# Values estimated by a neural network for possibly hypothetical materials (not first-principles results)

amorphous hafnium oxide with a Rh3Mg metal gate; ML-r²SCAN (remark: a learned potential made the glass); unrelaxed work of separation: 2.6 J/m²
amorphous hafnium oxide with a Re3Sc metal gate; ML-r²SCAN (remark: a learned potential made the glass); unrelaxed work of separation: 3.6 J/m²